At the ML-DFT-HSE06 level, CdNa$_{2}$I$_{4}$ [#9] shows an electronic permittivity of 3.37.
According to ML-DFT-HSE06, YGdO$_{4}$ [#98] has an electronic permittivity of 3.75.
According to ML-DFT-r2SCAN, KPr5H4C4Cl12 [P21/c] has an electronic permittivity by r2SCAN of 3.55.
According to ML-HSE06, on the structure from r2SCAN+U, CrO [#59] has an electronic permittivity in HSE06 of 5.07.
According to ML-r2SCAN+U and HSE06, Sr4Hf3O10 [I4/mmm] has an electronic permittivity of 3.73.
At the ML-DFT-HSE06 level, K2MgSnTe4 [I-42m] shows an electronic permittivity of 6.09.
At the ML-DFT-HSE06 level, Zn4Ta2O9 [P21] shows an electronic permittivity of 4.07.
According to ML-DFT-HSE06, Sr$_{2}$SiO$_{4}$ [#144] has an electronic permittivity of 2.82.
According to ML-r2SCAN+U and HSE06, Cu$_{4}$TaAs$_{3}$O$_{14}$ [#4] has an electronic permittivity of 3.69.
At the ML-DFT-r2SCAN level, AlF3 [I-4m2] shows an electronic permittivity of 1.86.
At the ML-DFT-HSE06 level, MnTiB$_{2}$O$_{6}$ [#2] shows an electronic permittivity of 4.02.
At the ML-DFT-r2SCAN level, Ag$_{3}$Ti$_{2}$HfO$_{6}$F$_{3}$ [#2] shows an electronic permittivity by r2SCAN of 5.11.
According to ML-r2SCAN+U, P$_{2}$O$_{5}$ [#62] has an electronic permittivity of 2.57.
At the ML-DFT-r2SCAN level, Zn$_{3}$Sr$_{3}$Si$_{2}$Se$_{10}$ [#65] shows an electronic permittivity by r2SCAN of 5.65.
At the ML-DFT-r2SCAN level, TiSrTeO$_{6}$ [#149] shows an electronic permittivity by r2SCAN of 3.68.
According to ML-r2SCAN and r2SCAN+rVV10, Pt$_{2}$Sc$_{2}$Se$_{3}$O$_{4}$ [#156] has an electronic permittivity of 9.9.
At the ML-DFT-HSE06 level, Sr$_{5}$Si$_{8}$O$_{21}$ [#15] shows an electronic permittivity of 2.51.
At the ML-DFT-r2SCAN level, MoSnO$_{5}$ [#15] shows an electronic permittivity by r2SCAN of 3.84.
According to ML-r2SCAN+U and HSE06, RhBO3 [R-3c] has an electronic permittivity of 5.41.
According to ML-r2SCAN and HSE06, GdCuO3 [R-3c] has an electronic permittivity of 9.6.
At the ML-DFT-HSE06 level, CdCa$_{2}$O$_{3}$ [#36] shows an electronic permittivity of 3.31.
At the ML-DFT-r2SCAN level, Al$_{4}$InN$_{5}$ [#82] shows an electronic permittivity by r2SCAN of 4.65.
According to ML-DFT-HSE06, V5W3O20 [P-1] has an electronic permittivity of 5.02.
According to ML-DFT-HSE06, Nb$_{3}$NaO$_{8}$ [#14] has an electronic permittivity of 4.48.
According to ML-DFT-HSE06, PbRbF$_{3}$ [#161] has an electronic permittivity of 2.51.
According to ML-r2SCAN+U and HSE06, CrBaTeO$_{6}$ [#149] has an electronic permittivity of 3.62.
According to ML-r2SCAN+U, V$_{3}$GaO$_{9}$ [#12] has an electronic permittivity of 5.11.
According to ML-DFT-HSE06, Ag3LaTi2Nb2O12 [R3] has an electronic permittivity of 5.69.
According to ML-DFT-HSE06, CaHf7O15 [P1] has an electronic permittivity of 4.12.
According to ML-DFT-HSE06, Sn$_{3}$Sr$_{2}$O$_{8}$ [#186] has an electronic permittivity of 3.25.
According to ML-DFT-r2SCAN, Hf$_{3}$YKCN$_{4}$ [#186] has an electronic permittivity of 8.4.
At the ML-DFT-r2SCAN level, Mg$_{2}$SeS [#187] shows an electronic permittivity by r2SCAN of 5.27.